Surrogate-model predictions for possibly hypothetical materials (not simulated directly)

Task: estimate the ML-r2SCAN+rVV10 with HSE06 band edges result for monolayer InSe on NbN(100) (remark: this method failed a lab check).
Answer: barrier height ΦBn 0.27 eV

Q: What does ML-r2SCAN meta-GGA give for a neutral Ca vacancy in Ca2SnO2Se2 (space group C2/m) (Ca-rich)?
A: The E_form is 7.49 eV.